| formula | symmetry | system | theory | remark | result |
|---|---|---|---|---|---|
| cesium copper sulfide CsCuS4 | P212121, orthorhombic | copper on the cesium site (CuCs) | ML-DFT-HSE06 | further charges may be stable | (−/0) defect level above the top of the valence band 2.0 eV |
| AlAsMgSe | R3m, rhombohedral | arsenic on the selenium site (AsSe), under the most favorable growth conditions for the defect | ML-r²SCAN with HSE06 band edges | further charges may be stable | formation energy for E_F in the middle of the band gap 0.4 eV |
| Se0.52Ge0.19As0.15Te0.14 glass | - | - | ML-r²SCAN+rVV10 | a learned potential made the glass | per-atom formation energy -0.1 eV atom⁻¹ |
| Cs2Gd2Hg2Pb2Rb2Se9 | Pccm, orthorhombic | (010) face | ML-r²SCAN+rVV10 | - | IP 3.4 eV |
| GeSe | P3m1, trigonal | selenium-site vacancy (VSe) | ML-r²SCAN+rVV10 with HSE06 band edges | further charges may be stable | (−/0) defect level above the top of the valence band 0.3 eV |
| P42/mnm CoGa3(001) on top of C2/m Ga4GeO8(20-1) | - | - | ML-r²SCAN+rVV10 with HSE06 band edges | this method failed a lab check | electron barrier height 0.1 eV |
| Na5S6SbSe2W | Pm, monoclinic | bismuth substituting for selenium (BiSe) | ML-r²SCAN+rVV10 with HSE06 band edges | further charges may be stable | (−/0) defect level above the top of the valence band 1.7 eV |
| intermetallic Tc3Sn | P63/mmc, hexagonal | Tc_Sn–Sn_Tc double antisite, charge: 0 | ML-DFT-r2SCAN | - | antisite pair formation energy (nearby sites) 1.1 eV |
| rubidium potassium titanium selenide RbKTiSe3 | P-1, triclinic | - | ML-r²SCAN+rVV10 | - | electron effective mass 3 m0 |
| Cu2MgGeTe4 | I-42m | B on Ge's site | ML-DFT-HSE06 | further charges may be stable | (−/0) defect level above the top of the valence band 0.0 eV |
| SrAg2S2 | Pnma | - | ML-DFT-HSE06 | - | estimated bandgap 1.7 eV |
| sodium lanthanum scandium sulfide Na3LaSc2S6 | C2/m, monoclinic | - | ML-DFT-r2SCAN | - | electron effective mass 0.8 m0 |
| intermetallic Mn2TaBi | P42/mmc, tetragonal | (201) face | ML-DFT-r2SCAN | - | electron work function 4.0 eV |
| Ba4Ge2MgO12S | Pna21, orthorhombic | - | ML-DFT-r2SCAN | without LO-TO splitting | highest-frequency Γ mode without LO–TO splitting 970 cm⁻¹ |
| R-3m Bi(01-15) on top of Pnma YF3(010) | - | - | ML-r²SCAN+rVV10 with HSE06 band edges | this method failed a lab check | electron barrier height 3.6 eV |
| B12Si5 | R3m, rhombohedral | (11-20) face | ML-DFT-r2SCAN | - | γ_surf 2.2 J m⁻² |
| Fe0.45Te0.37Nb0.18 glass | - | - | ML-r²SCAN with HSE06's shift | a learned potential made the glass; this method failed a lab check | estimated E_g (Tauc) 1.8 eV |
| Pm-3m Ni3Si(110) on Fm-3m TaC(100) | - | - | ML-r²SCAN+rVV10 | this method failed a lab check | work of separation (WoS) 3.6 J m⁻² |
| In0.5Ga0.5As0.75Sb0.25/AlAs0.5Sb0.5 on InP(001) | - | - | ML-HSE06+SOC | this method failed a lab check | conduction band offset E_c(AlAs0.5Sb0.5) − E_c(In0.5Ga0.5As0.75Sb0.25) 0.8 eV |
| CoLiNa3O6Te | C2, monoclinic | - | ML-r²SCAN+U | - | estimated bandgap 2.6 eV |
| In3MoNaO11Sb2 | P1, triclinic | - | ML-DFT-r2SCAN | - | formation energy -1.8 eV atom⁻¹ |
| Cu alloyed with I (T = 700 K) | - | - | ML-DFT-r2SCAN | - | ΔG_seg at grain boundaries -1.3 eV |
| Si1−xGex (x = 0.46875)/Hg0.1875Zn0.8125S0.375Se0.625 (substrate: Si0.03125Ge0.96875(001)) | - | - | ML-HSE06+SOC | this method failed a lab check | conduction band offset E_c(Hg0.1875Zn0.8125S0.375Se0.625) − E_c(Si0.53125Ge0.46875) 0.0 eV |
| amorphous Si77Nb17Sc6 oxynitride with 39% N | - | - | ML-DFT-r2SCAN | a learned potential made the glass | ΔE_form -2.1 eV atom⁻¹ |